# Neural-network predictions for possibly hypothetical materials (not simulated directly)

ML-hybrid DFT (HSE06) gives the (100) surface of Ga2Se5 (C2/m) (from the bulk band edges) an ionization potential (IP) of 5.88 eV.

ML-r2SCAN+rVV10 gives a dilute Sr solute in Bi (R-3m) an impurity solution energy relative to its pure element of -1.23 eV.

ML-hybrid DFT (HSE06) predicts that Si$_{i}$ in Mg$_{2}$O$_{12}$Si$_{5}$ (#21) (remark: further charges may be stable) has an E(+/0) - E$_{VBM}$ of 4.53 eV.

ML-r2SCAN+rVV10 with HSE06 band edges predicts that TiSi$_{2}$ (021) (Cmcm) on top of orthorhombic Si$_{2}$N$_{2}$O (100) (remark: this method failed a lab check) has an n-type Schottky barrier height of 3.70 eV.

ML-DD-r2SCANH with spin-orbit coupling gives BiScSe$_{3}$ (#11) an estimated band-gap energy of 1.34 eV.

ML-DFT (r2SCAN) predicts that O$_{24}$Rb$_{2}$Sb$_{2}$Sn$_{7}$Sr$_{4}$ (#2) has a K$_{0}$ of 80 GPa.

ML-DFT (r2SCAN) predicts that the crystalline Ti/amorphous ZrO$_{2}$ interface, with 7 O/nm² at the interface (remark: a learned potential made the glass; this method failed a lab check) has an eWF of 3.60 eV.

ML-hybrid DFT (HSE06) gives SrAu2Bi4 (Cmmm) an estimated band-gap energy of 0.00 eV.

ML-r2SCAN and HSE06 predicts that AgCoO$_{4}$Pt (#74) has a static dielectric constant ε$_{0}$ of 10.0.

ML-DD-RSH-CAM gives Va$_{Ag}$ in Ag$_{2}$In$_{2}$SSe$_{3}$ (#5) (remark: further charges may be stable) an E(0/-) - E$_{VBM}$ of 0.02 eV.

ML-DFT (r2SCAN) gives a (20$\bar{3}$) slab of Au$_{4}$Pd$_{7}$Zr (#2) a work function Φ of 4.94 eV.

ML-r2SCAN, from the Fermi surface gives Ga$_{6}$TaV (#38) a mean intraband plasma frequency of 2.09 eV.

an ML model of the study of a defect (r2SCAN+rVV10, against HSE06's band edges) predicts that F$_{Se}$ in Ag$_{2}$CdSSe$_{3}$Si (#8) (remark: further charges may be stable) has a ΔH$_{f}$ of the defect at E$_{F}$ = E$_{VBM}$ + E$_{g}$/2 in its most favorable growth limit of 1.23 eV.

ML-r2SCAN with hybrid band edges predicts that single-layer MoS$_{2}$ with an amorphous Al$_{0.8}$Si$_{0.2}$O$_{0.64}$As$_{0.64}$ overlayer (remark: a learned potential made the glass; this method failed a lab check) has a conduction band offset (barrier for electrons) of 1.67 eV.

ML-r2SCAN with hybrid band edges gives GaN with an amorphous GeTiO$_{4}$ overlayer (remark: a learned potential made the glass; this method failed a lab check) a conduction band offset (barrier for electrons) of 1.24 eV.

ML-r2SCAN+rVV10 gives double-layer Al$_{2}$S$_{3}$ (remark: this method failed a lab check) a W$_{sep}$ of 0.322 J/m^2.

ML-r2SCAN+rVV10 gives Te$_{43}$Ti$_{29}$Se$_{22}$Ga$_{6}$ glass (remark: a learned potential made the glass) a tensile modulus of 33.0 GPa.

ML-r2SCANh predicts that Ba$_{3}$O$_{5}$Sn (#5) (remark: without LO-TO splitting) has a top zone-centre optical mode of 662 cm-1.

ML-r2SCAN with HSE06's shift predicts that SiO$_{2}$-CaO-P$_{2}$O$_{5}$ glass (molar ratio 67:26.6:6.4) (remark: a learned potential made the glass; this method failed a lab check) has an estimated band gap energy by the Tauc method of 6.95 eV.

an ML model of the study of adsorption in HSE06 (starting from r2SCAN's structures) gives a (10$\bar{1}$1) slab of B$_{6}$Lu$_{5}$Ni$_{19}$ (#191) a HSE06 adsorption energy of H$_{2}$O of -0.91 eV.

ML-hybrid DFT (HSE06) gives P$_{O}$ in O$_{4}$TaY (#13) (remark: further charges may be stable) an E(0/-) - E$_{VBM}$ of 3.14 eV.

ML-r2SCAN+rVV10 gives Ge$_{3}$La$_{2}$Te$_{6}$ (#166) a shear modulus G of 18.3 GPa.

ML-r2SCAN with HSE06 band edges gives Nb$_{Zr}$ in O$_{8}$SiZr$_{3}$ (#121) (remark: further charges may be stable) an E(+/0) - E$_{VBM}$ of 3.86 eV.

an ML model of the study of a defect (r2SCAN+rVV10, against HSE06's band edges) gives H$_{i}$ in Al$_{2}$Cd$_{2}$GaInS$_{4}$Te$_{4}$ (#82) (remark: further charges may be stable) a ΔH$_{f}$ of the defect at E$_{F}$ = E$_{VBM}$ + E$_{g}$/2 in its most favorable growth limit of 1.41 eV.

ML-hybrid DFT (HSE06) predicts that Bi$_{3}$Ge$_{3}$LaS$_{9}$Se$_{3}$ (#161) has an estimated band-gap energy of 2.30 eV.

ML-r2SCAN with hybrid band edges gives GaN with an amorphous Hf$_{0.6}$Pr$_{0.4}$O$_{1.8}$ overlayer (remark: a learned potential made the glass; this method failed a lab check; 4f levels left out) a conduction band offset (barrier for electrons) of 1.78 eV.

ML-DFT (r2SCAN) predicts that Cs$_{2}$GaLi$_{3}$S$_{4}$ (#72) has a high-frequency dielectric constant ε$_{∞}$ (r2SCAN) of 3.75.

ML-r2SCAN+rVV10 gives AgRb$_{3}$Se$_{8}$V (#5) an average electron effective mass of 2.56 m₀.

ML-DFT (r2SCAN) gives an amorphous SiO$_{2}$/HfO$_{2}$ gate stack with 75% V–25% Dy oxide dipole layer (remark: a learned potential made the glass; this method failed a lab check; the HfO2 is largely crystalline) a V$_{th}$ shift of -0.215 V.

an ML model of a dielectric-dependent hybrid with spin–orbit coupling gives the Ba$_{0.5}$Sr$_{0.5}$TiO$_{3}$/Ba$_{0.5}$Ca$_{0.5}$TiO$_{3}$ heterojunction, coherently strained to (001)-oriented La$_{0.5}$Bi$_{0.5}$ScO$_{3}$ (remark: this method failed a lab check) a VBM of Ba$_{0.5}$Sr$_{0.5}$TiO$_{3}$ relative to Ba$_{0.5}$Ca$_{0.5}$TiO$_{3}$ of 0.12 eV.

ML-r2SCAN+rVV10 predicts that a tetragonal Cu$_{2}$ZnSiTe$_{4}$ (103)/cubic ZrO$_{2}$ (111) stack (remark: this method failed a lab check) has an ideal work of separation of 0.57 J/m^2.

an ML model of the study of adsorption in HSE06+D4 (starting from r2SCAN's structures) predicts that a (0001) slab of ordered Zr$_{0.5}$Ti$_{1.5}$Ge (#194) has a HSE06-D4 adsorption energy of CO of -3.29 eV.